Surrogate-model predictions

formula & theory & remark & result \\
\hline
Pm-3m Ti3AlN(100) on Pnma SrRuO3(010) & ML-estimated r2SCAN+rVV10 & - & work of interfacial separation 6.6 J/m² \\
orthorhombic SrZrO3 (101) deposited on rhombohedral NaInSe2 (10-14) & ML-estimated r2SCAN+rVV10 & - & work of interfacial separation 1.1 J/m² \\
cubic SnF3 (110) deposited on tetragonal La2O2Te (103) & ML-estimated r2SCAN+rVV10 & - & work of interfacial separation 0.7 J/m² \\
tetragonal TiAlN2 (001) [rock salt (100)] deposited on orthorhombic LaRh (010) & ML-estimated r2SCAN+rVV10 & - & work of interfacial separation 2.1 J/m² \\
fcc Co (100) deposited on α-CdP2 (110) & ML-estimated r2SCAN+rVV10 & this method failed a lab check: work of separation & work of interfacial separation 2.9 J/m² \\
α-W (110) deposited on fcc Co (111) & ML-estimated r2SCAN+rVV10 & - & work of interfacial separation 5.4 J/m² \\
MAX-phase Ti2AlN (0001) deposited on hexagonal Pt2B (0001) & ML-estimated r2SCAN+rVV10 & - & work of interfacial separation 6.2 J/m² \\
orthorhombic PtO2 (110) deposited on cubic InSb (100) & ML-estimated r2SCAN+rVV10 & - & work of interfacial separation 1.9 J/m² \\
trigonal Sc2C (0001) deposited on orthorhombic PtSi (011) & ML-estimated r2SCAN+rVV10 & - & work of interfacial separation 3.6 J/m² \\
rhombohedral Ti5Al2C3 (0001) deposited on C15 YRh2 (110) & ML-estimated r2SCAN+rVV10 & - & work of interfacial separation 4.4 J/m² \\
Ni(001) on OsB2(110) (ruthenium diboride structure) & ML-estimated r2SCAN+rVV10 & this method has passed no lab check, and failed one on pairs that react & work of separation (WoS) 4.3 J/m² \\
WC-type MoP (0001) deposited on orthorhombic SrBi2Ta2O9 (110) & ML-estimated r2SCAN+rVV10 & this method failed a lab check: work of separation & work of interfacial separation 1.9 J/m² \\
orthorhombic CrB (010) deposited on cubic PbSe (100) & ML-estimated r2SCAN+rVV10 & this method failed a lab check: work of separation & work of interfacial separation 2.2 J/m² \\
TaN (10-10) (P-6m2) deposited on orthorhombic FeAl3Si2 (001) & ML-estimated r2SCAN+rVV10 & - & work of interfacial separation 3 J/m² \\
rhombohedral SmSI (0001) deposited on rhombohedral MgCN2 (01-12) & ML-estimated r2SCAN+rVV10 & - & work of interfacial separation 0.2 J/m² \\
P63/mmc ZrNi3(0001) on Cmc21 Ge2ON2(010) & ML-estimated r2SCAN+rVV10 & this method failed a lab check: work of separation & work of interfacial separation 3.3 J/m² \\
trigonal Si3N4 (10-10) deposited on monoclinic LaTaO4 (100) & ML-estimated r2SCAN+rVV10 & - & work of interfacial separation 2.2 J/m² \\
Fd-3m Si(100) on Pm-3m ScF3(100) & ML-estimated r2SCAN+rVV10 & - & work of interfacial separation 1 J/m² \\
P4/mmm TaRu(101) on P4/nmm PrOI(001) & ML-estimated r2SCAN+rVV10 & this method failed a lab check: work of separation & work of interfacial separation 0.5 J/m² \\
Pm-3m FeCo(110) on C2/m Ni3Sn4(001) & ML-estimated r2SCAN+rVV10 & - & work of interfacial separation 3.1 J/m² \\
P63/mmc BaNiO3(10-10) on P63/mmc K3As(0001) & ML-estimated r2SCAN+rVV10 & - & work of interfacial separation 1 J/m² \\
tetragonal AgAlS2 (101) deposited on tetragonal AgIn5Se8 (001) & ML-estimated r2SCAN+rVV10 & - & work of interfacial separation 0.5 J/m² \\
orthorhombic NiGe (001) deposited on tetragonal ZrSiS (001) & ML-estimated r2SCAN+rVV10 & - & work of interfacial separation 0.9 J/m² \\
tetragonal InBi (102) deposited on trigonal GeO2 (10-10) & ML-estimated r2SCAN+rVV10 & this method failed a lab check: work of separation & work of interfacial separation 1.6 J/m² \\